All results below come from a machine-learned surrogate that estimates what the named method would give; none is a calculation or measurement. Some random noise has been added.

The ML-estimated r2SCAN number for the solute segregation energy (energy with the dopant at its preferred interface site less that with it in the semiconductor) of As on the Si sublattice at the interface that Si(111) forms with NbO (relaxed from COD 1010410) (remark: an idealized interface) is about -1.4 eV.
The ML-estimated HSE06 functional places the binding energy (energy released when two neutral defects form a neutral pair) for Sr on the Mo sublattice next to a single N atom replacing S in monolayer MoS2 at 0.98 eV.
ML-estimated HSE06 predicts the interstitial trapping energy (energy before capture minus energy after, neutral charge states throughout) for Hf at an interstitial site added to the dopant-decorated vacancy Bi4V in Si (Fd-3m) to be about 1.0 eV.
ML-estimated HSE06 | zinc-blende GaSb containing substitutional Zn on the Ga site and Ge at a site normally held by Ga as nearest neighbours (remark: all defects neutral) | pair binding energy | 0.89 eV
What does ML-estimated r2SCAN give for the dopant segregation energy (best interface site relative to the semiconductor interior, negative if the interface is preferred) of an interstitial Ru atom in the interfacial region of Cd/Si(111) (remark: an idealized interface)? -1.1 eV.
